These calculated values have been blurred a little, so none is exact

Q: What does approximate HSE06 give for a Si–vacancy defect pair (Si_Hf–V_Hf) in baddeleyite-type HfO2 (remark: Si_Hf–v_Hf(-4) may not be converged; Si_Hf–v_Hf can rearrange into a lower defect; v_Hf(-4) may not be converged)?
A: The association energy for EF at midgap (energy cost of separating the pair) is 2.35 eV.